Neural-network predictions for materials that may not exist (not simulated directly)

Sc₄CP₂ in Pbam; ML-PBEsol; E_form -1.1 eV per atom
fcc Pt(100)/rutile CoF₂(100); ML-r²SCAN+rVV10 with HSE06 band edges (remark: this method failed a lab check); Schottky barrier Φ_n 3.2 eV